Properties predicted by machine learning for possibly hypothetical materials (not calculations):

HfBOxNy glass (Hf:B = 90:10, O:N = 72:28) by ML-r2SCAN+rVV10 (remark: a learned potential made the glass) => energy of formation -3.04 eV per atom
amorphous C65B24N11 at 2.093 g/cm³ by ML-r2SCAN+rVV10 (remark: a learned potential made the glass) => energy of formation 0.21 eV per atom
non-crystalline Co0.61Fe0.28Ga0.11 by ML-r²SCAN (remark: a learned potential made the glass) => energy of formation 0.03 eV per atom
Ge0.21Te0.33Se0.46 glass by ML-r2SCAN+rVV10 (remark: a learned potential made the glass) => energy of formation -0.07 eV per atom
Hf0.5Ba0.28Zr0.22O1.72 glass by ML-r2SCAN+rVV10 (remark: a learned potential made the glass) => energy of formation -3.62 eV per atom
non-crystalline Mo0.53Ta0.23Co0.05B0.19 by ML-r²SCAN (remark: a learned potential made the glass) => energy of formation 0.04 eV per atom
La0.44Mg0.36Hf0.11Zr0.09O1.42 glass by ML-r2SCAN+rVV10 (remark: a learned potential made the glass) => energy of formation -3.45 eV per atom
Ge0.32Sb0.36S0.32 glass by ML-r2SCAN+rVV10 (remark: a learned potential made the glass) => energy of formation -0.03 eV per atom
amorphous Ag29S71 by ML-r2SCAN+rVV10 (remark: a learned potential made the glass) => energy of formation 0.06 eV per atom
Zn0.44Si0.31W0.25O1.81 glass by ML-r2SCAN+rVV10 (remark: a learned potential made the glass) => energy of formation -2.27 eV per atom
amorphous Si67Sr24B9 oxynitride with 41% N by ML-r2SCAN+rVV10 (remark: a learned potential made the glass) => energy of formation -2.23 eV per atom
amorphous Se87Mg9Al4 oxide by ML-r2SCAN+rVV10 (remark: a learned potential made the glass) => energy of formation -1.24 eV per atom
amorphous Cu59Ni41 oxynitride with 40% N by ML-r2SCAN+rVV10 (remark: a learned potential made the glass) => energy of formation -0.33 eV per atom
Ta0.48Si0.35Ti0.17O2.24 glass by ML-r2SCAN+rVV10 (remark: a learned potential made the glass) => energy of formation -3.04 eV per atom
amorphous In67W18Co10Sn5 oxide by ML-r2SCAN+rVV10 (remark: a learned potential made the glass) => energy of formation -1.90 eV per atom
amorphous Si56Te33Al11 oxynitride with 47% N by ML-r2SCAN+rVV10 (remark: a learned potential made the glass) => energy of formation -1.59 eV per atom
Nb0.32W0.26Al0.23Hf0.19O2.305 glass by ML-r2SCAN+rVV10 (remark: a learned potential made the glass) => energy of formation -2.84 eV per atom
amorphous Au55Y29Al16 oxide by ML-r2SCAN+rVV10 (remark: a learned potential made the glass) => energy of formation -2.19 eV per atom
Bi0.49Si0.13Se0.38 glass by ML-r2SCAN+rVV10 (remark: a learned potential made the glass) => energy of formation -0.18 eV per atom
amorphous Mo89Zr11 oxynitride with 73% N by ML-r2SCAN+rVV10 (remark: a learned potential made the glass) => energy of formation -1.07 eV per atom
Hf0.72B0.24Mg0.04O1.84 glass by ML-r2SCAN+rVV10 (remark: a learned potential made the glass) => energy of formation -3.46 eV per atom
Y0.45Si0.32Al0.23O1.66 glass by ML-r2SCAN+rVV10 (remark: a learned potential made the glass) => energy of formation -3.46 eV per atom
Si0.77Hf0.23O2 glass by ML-r2SCAN+rVV10 (remark: a learned potential made the glass) => energy of formation -3.10 eV per atom
amorphous Cu52Ca48 oxynitride with 28% N by ML-r2SCAN+rVV10 (remark: a learned potential made the glass) => energy of formation -1.60 eV per atom
Ga0.18Ge0.05Te0.36Se0.41 glass by ML-r2SCAN+rVV10 (remark: a learned potential made the glass) => energy of formation -0.23 eV per atom
Sn0.48Si0.52 glass (2.244 g/cm3) by ML-r2SCAN+rVV10 (remark: a learned potential made the glass) => energy of formation 0.29 eV per atom
non-crystalline Mg0.74Zr0.26 (2.130 g/cm3) by ML-r2SCAN+rVV10 (remark: a learned potential made the glass) => energy of formation 0.24 eV per atom
Si0.69La0.22Ge0.09O1.89 glass by ML-r2SCAN+rVV10 (remark: a learned potential made the glass) => energy of formation -3.04 eV per atom
amorphous W57Zn43 by ML-r²SCAN (remark: a learned potential made the glass) => energy of formation 0.39 eV per atom
amorphous Hf50Mn40Zr10 oxide by ML-r2SCAN+rVV10 (remark: a learned potential made the glass) => energy of formation -2.96 eV per atom
P0.12Se0.5S0.38 glass by ML-r2SCAN+rVV10 (remark: a learned potential made the glass) => energy of formation 0.05 eV per atom
Ga0.88Zn0.12O1.44 glass by ML-r2SCAN+rVV10 (remark: a learned potential made the glass) => energy of formation -1.96 eV per atom